Estimates, from a fitted model

# ML-estimated tensile modulus [GPa]; ML-estimated volume modulus [GPa]; ML-estimated θ_D [K]; ML-estimated total thermal conductivity [W/(m K)]
K4S4Pb 21.8, 18.6, 185, 0.9
Ta$_{0.55}$Fe$_{0.45}$ 264, 239, 344, 7.6
Rb$_4$TiO$_4$ 31.7, 34.2, 211, 0.9
Ga3Pd2 128, 124, 303, 52
Al$_{3.89}$C$_{2.72}$N$_{0.28}$ (space group R$\bar{3}$m, No. 166) 265, 174, 802, 12
double perovskite Ba$_2$LuNbO$_6$ 222, 151, 435, 3.4
Nd$_{1.5}$Bi$_{0.5}$O$_3$ 124, 110, 321, 1.3
ScGe$_3$ 131, 87, 370, 31
CCr$_{0.9}$Ti$_{0.1}$ 380, 264, 789, 12
VBr$_3$Cl$_3$ 14.3, 9.8, 137, 0.9
Ge3Sb4 55, 42.0, 218, 7.0
Er$_7$Zr$_2$I$_{12}$N 36.7, 27.2, 148, 0.69
Ti$_{0.9}$Nb$_{0.1}$C 469, 248, 895, 35
Ho$_3$AsO$_7$ 186, 149, 428, 1.9
Ir0.9Sb0.798As0.042Se 197, 147, 303, 6.5
S$_2$GeC 25.4, 14.7, 210, 5.0
Nb2AlN 282, 198, 512, 24
Mo5GeB2 361, 272, 484, 22
Ba2DyPSe6 49.8, 39.7, 195, 0.65
Cr$_2$W 324, 245, 471, 55
ZrSnCl (space group P$\bar{6}$2m, No. 189) 94, 72, 276, 10
CeAl$_2$Ge$_2$ 96, 75, 295, 22
KHoO2 139, 86, 400, 5.3
Ba2NbN3 84, 68, 273, 2.4
Fe$_{1.5}$Mn$_{1.5}$Sn$_{0.87}$Sb$_{0.13}$ 128, 91, 312, 5.3
EuTeSeO$_7$ (space group P2$_1$/c, No. 14) 72, 57, 286, 2.3
GaSe$_{0.75}$Te$_{0.25}$ 45.5, 34.2, 203, 7.7
SeN 20.5, 12.8, 172, 3.3
K$_2$Ti$_3$Mn$_2$O$_{14}$ 64, 50, 365, 2.3
Ti$_3$Si$_{0.7}$Ge$_{0.3}$C$_2$ 325, 176, 753, 34
Te$_{0.9}$HgS$_{0.1}$ 37.2, 46.6, 135, 0.71
BaCuSb 76, 49.1, 250, 2.6